Output of a DFT surrogate for materials that may not exist:

crystal, symmetry, case, functional, remark, (0/+) defect level above the top of the valence band [eV]
KErS2, #166, Fe at the Er position, ML-r2SCAN with HSE06 band edges, further charges may be stable; 4f levels left out, 0.4
Al3Cd10Ga2Ag5S20, #121, Tm at the Cd position, ML-r2SCAN with HSE06 band edges, further charges may be stable; 4f levels left out, 2.2
Be4ThN4, #65, P at the Be position, ML-r2SCAN with HSE06 band edges, further charges may be stable, 2.4
Lu2Mo3O12, #60, C at the O position, ML-DFT-HSE06, further charges may be stable, 3.6